# Learned estimates of DFT results for real and hypothetical materials (not simulated directly)

Within ML-r2SCAN+rVV10, monolayer MoSSe (S side down) on Au(111) is found to have a work of separation without relaxation of 0.64 J m⁻².
Within ML-r2SCAN+rVV10, Se4H10ClBrO3 in P21 is found to have an average electron effective mass of 1.96 m₀.
Sn2Se3O in Pm was studied in ML-r2SCAN and r2SCAN+rVV10, where its static dielectric constant ε0 equals 14.8.
gadolinium yttrium oxide (Gd3Y13O24) in P1 was studied in ML-r²SCAN, where its estimated band gap equals 4.42 eV.